Machine-learning estimates for possibly hypothetical materials (not first-principles results):

Q: What does ML-HSE06+D3 give for C12H8AgN2O4 (P21/c)?
A: The formation energy is -0.19 eV per atom.

Task: estimate the ML-RPBE result for the (01-11) surface plane of RbNb6S8 (No. 147).
Answer: adsorption energy of H by RPBE -0.42 eV

Task: estimate the ML-r2SCAN result for AlZrAs2 (Fm-3m).
Answer: bulk modulus 106 GPa

Task: estimate the ML-r2SCAN with HSE06 band edges result for a Ga/F-terminated diamond (001) Schottky junction (remark: this method failed a lab check).
Answer: electron barrier 1.34 eV

Q: What does ML-r2SCAN+rVV10 give for amorphous Ti34Nb28Mg27Zr11 oxide (remark: a learned potential made the glass)?
A: The Young's modulus is 111 GPa.

Task: estimate the ML-HSE06 result for BaCaMgNAs (No. 36).
Answer: estimated band gap 1.57 eV

Task: estimate the ML-HSE06 result for the (20-21) surface plane of Cd4ZnS5 (No. 186) (from the bulk band edges).
Answer: ionization energy 6.67 eV

Task: estimate the ML-PBEsol result for Y2C2Te (No. 141).
Answer: bulk modulus 85 GPa

Task: estimate the ML model of a learned potential result for non-crystalline Ge15Si37As4Se44 (at.%).
Answer: density 3.64 g/cm³

Task: estimate the ML-r2SCAN with HSE06 band edges result for a missing Be atom (VBe) in Na2BeGeSe4 (No. 82) (in the growth that favours it most) (remark: further charges may be stable).
Answer: formation energy with Fermi level in mid gap 0.62 eV

Q: What does ML-r2SCAN give for Na2MgBeP2 (Ibam)?
A: The shear modulus is 30.2 GPa.

Task: estimate the ML-r2SCAN+rVV10 result for non-crystalline (HfO2)0.62(SiO2)0.293(Ta2O5)0.087 (remark: a learned potential made the glass).
Answer: density 7.10 g/cm³

Q: What does ML-r2SCAN+rVV10 give for a neutral missing O atom (VO) in MgZnO2 (No. 115) (O-rich)?
A: The formation energy is 5.14 eV.

Q: What does ML-r2SCAN+U give for Sr6NdTiFeAs3O19 (No. 2) (at 300 K)?
A: The isotopically pure lattice thermal conductivity is 2.24 W/(m K).

Q: What does ML-r2SCAN with HSE06 band edges give for a VPd3/AlSb (110) Schottky junction (remark: this method failed a lab check)?
A: The electron barrier is 0.99 eV.

Q: What does ML-r2SCAN+U give for H2PaV2O7 (No. 12)?
A: The hole mass is 5.5 m_e.

Q: What does ML-r2SCAN give for V2OsC (P63/mmc)?
A: The phonon-limited resistivity at 300 K is 22.5 μΩ cm.

Q: What does ML-r2SCAN give for NbTa6Sn (Amm2)?
A: The plasma frequency is 3.87 eV.

Task: estimate the ML-r2SCAN result for non-crystalline (Al2O3)0.342(TiO2)0.438(SiO2)0.192(Lu2O3)0.027 (remark: a learned potential made the glass).
Answer: static dielectric constant 12.0

Task: estimate the ML-r2SCAN result for Sc5GaH5 (No. 123).
Answer: estimated band gap 0.00 eV

Task: estimate the ML-r2SCAN+U result for CsTlFeCrVO5(PO4) (No. 12).
Answer: shear modulus 19.0 GPa

Q: What does ML-r2SCAN give for Ta9Fe5Pt2 (I41md)?
A: The phonon-limited resistivity at 300 K is 79 μΩ cm.

Task: estimate the ML-r2SCAN+rVV10 result for amorphous Sn76Zn12Al12 oxide (remark: a learned potential made the glass).
Answer: formation energy -1.88 eV/atom

Q: What does ML-r2SCAN give for the (310) surface plane of NaScSi2O6 (No. 15) (from the bulk band edges)?
A: The ionization energy is 7.77 eV.